Surrogate-model predictions

We ran surrogate r²SCAN+rVV10 on rhombohedral ferric oxide (0001) deposited on rhombohedral indium fluoride (0001) and found that its interfacial work of separation is 1.13 J/m².
We ran surrogate r²SCAN+rVV10 on Ba(110) on MoN(10−11) (δ-MoN structure) (remark: this method has passed no lab check, and failed one on pairs that react) and found that its interfacial work of separation is 1.96 J/m².
We ran surrogate r²SCAN+rVV10 on tetragonal Y2BiO2(103) deposited on orthorhombic RbO(011) (remark: this method failed a lab check: work of separation) and found that its interfacial work of separation is 0.29 J/m².
We ran surrogate r²SCAN+rVV10 on cubic iridium(110) deposited on tetragonal tin monoxide (001) (remark: this method failed a lab check: work of separation) and found that its interfacial work of separation is 2.31 J/m².
When hexagonal rhenium(0001) deposited on cubic titanium nitride (100) is calculated with surrogate r²SCAN+rVV10, the interfacial work of separation is 2.45 J/m².
When P63/mmc C(0001) on Pm-3m CsAu(110) is calculated with surrogate r²SCAN+rVV10 (remark: this method failed a lab check: work of separation), the interfacial work of separation is 0.35 J/m².
When cubic barium fluoride (110) deposited on cubic cesium hydride (110) is calculated with surrogate r²SCAN+rVV10, the interfacial work of separation is 0.67 J/m².
We ran surrogate r²SCAN+rVV10 on rhombohedral LaCuO3(11-20) deposited on β′-NbRu(101) and found that its interfacial work of separation is 5.13 J/m².
We ran surrogate r²SCAN+rVV10 on CsCl-type thorium monotelluride (110) deposited on B1 sodium iodide (100) (remark: this method failed a lab check: work of separation) and found that its interfacial work of separation is 0.4 J/m².
We ran surrogate r²SCAN+rVV10 on cubic Sr3SnO(100) deposited on D88 pentatitanium trisilicide (10-10) and found that its interfacial work of separation is 1.92 J/m².
We ran surrogate r²SCAN+rVV10 on monoclinic Ir4Si5(100) deposited on cubic cobalt monosilicide (111) and found that its interfacial work of separation is 3.51 J/m².
When monoclinic zinc tungstate (110) deposited on antifluorite potassium telluride (111) is calculated with surrogate r²SCAN+rVV10, the interfacial work of separation is 0.5 J/m².
When cubic barium zirconate (100) deposited on tetragonal cadmium tin phosphide (100) is calculated with surrogate r²SCAN+rVV10, the interfacial work of separation is 0.59 J/m².
We ran surrogate r²SCAN+rVV10 on hexagonal LaGa2(10-12) deposited on hexagonal nickel antimonide (10-11) and found that its interfacial work of separation is 2.34 J/m².
We ran surrogate r²SCAN+rVV10 on PbFCl-type neodymium oxychloride (001) deposited on orthorhombic cobalt sulfarsenide (010) and found that its interfacial work of separation is 0.78 J/m².
When cubic scandium monosulfide (100) deposited on monoclinic gadolinium niobate (010) is calculated with surrogate r²SCAN+rVV10 (remark: this method failed a lab check: work of separation), the interfacial work of separation is 1.67 J/m².
We ran surrogate r²SCAN+rVV10 on bcc molybdenum(110) deposited on monoclinic Pt5Se4(001) and found that its interfacial work of separation is 2.93 J/m².
We ran surrogate r²SCAN+rVV10 on the molybdenum(110)/rutile-type iridium oxide (110) interface (remark: this method has passed no lab check, and failed one on pairs that react) and found that its interfacial work of separation is 3.98 J/m².
We ran surrogate r²SCAN+rVV10 on cubic indium arsenide (100) deposited on trigonal tellurium(10-10) and found that its interfacial work of separation is 0.6 J/m².
We ran surrogate r²SCAN+rVV10 on cubic HfRu(110) deposited on orthorhombic trinickel boride (010) and found that its interfacial work of separation is 4.82 J/m².
When orthorhombic palladium diselenide (001) deposited on hexagonal KSnAs(10-10) is calculated with surrogate r²SCAN+rVV10, the interfacial work of separation is 0.67 J/m².
We ran surrogate r²SCAN+rVV10 on hexagonal manganese antimonide (10-10) deposited on tetragonal Zr3Te(110) and found that its interfacial work of separation is 2.87 J/m².
When Fm-3m LaN(100) on P63/mmc LaSeF(10-10) is calculated with surrogate r²SCAN+rVV10, the interfacial work of separation is 0.52 J/m².
We ran surrogate r²SCAN+rVV10 on hexagonal molybdenum diselenide (0001) deposited on double perovskite tricalcium tungstate (10-1) and found that its interfacial work of separation is 0.39 J/m².